Estimates, from a fitted model

For each compound: ML-estimated optical dielectric constant; ML-estimated band gap E_g [electronvolts]; ML-estimated Debye temperature [K]; ML-estimated thermal conductivity λ [W/mK]
Al$_{0.64}$In$_{0.13}$Ga$_{0.207}$Co$_{0.023}$N: 4.57 3.64 704 11.6
Ba$_{0.8}$Cs$_{0.2}$Fe$_{2}$Se$_{3}$: 7.3 0.42 187 1.50
Zr0.26Ti0.74PbO3: 5.8 3.79 306 1.58
Bi$_{2}$Ge$_{2}$S$_{4}$Se: 13.5 1.06 209 0.71
HS: 3.38 3.57 220 2.67
ordered InSb$_{0.5}$P$_{0.5}$: 12.3 0.58 239 7.1
Sc2(CN2)3: 4.06 3.89 470 8.0
Se$_{2}$Te: 14.0 1.19 160 1.59
FeMo$_{3}$Se$_{4}$: 15.8 0.61 227 2.58
IrF4: 3.75 1.27 212 3.33
I$_{0.4}$Cl$_{1.6}$O$_{7}$: 2.71 4.45 213 1.76
BiSScSe$_{2}$: 12.0 0.57 208 1.15
Hg$_{3}$S$_{7}$Ti$_{2}$: 9.2 1.45 192 0.66
Ca0.96Sr0.04O: 3.41 6.78 623 13.3
bromine trichloride (BrCl$_{3}$) (P$\bar{1}$): 3.95 2.62 140 1.08
KO$_{9}$P$_{3}$Zn: 2.35 6.98 387 1.70
ferric iodide (FeI$_{3}$): 6.0 2.65 120 1.11
AlP$_{0.2}$N$_{0.8}$ (F$\bar{4}$3m): 5.0 3.48 806 29.3
In$_{0.04}$Ga$_{0.96}$N: 5.1 3.10 613 52
Cu$_{3}$NiO$_{12}$Sn$_{4}$ (Im$\bar{3}$): 4.58 2.34 496 4.70
FeKMo$_{2}$O$_{8}$: 3.72 2.23 292 2.67
NaNbO$_{5}$Si (Pnma): 3.55 4.14 528 2.60
AsHO$_{5}$Te: 3.73 4.13 309 1.77
Cr$_{2}$Mn$_{3}$O$_{17}$Se$_{4}$: 3.56 2.84 371 2.63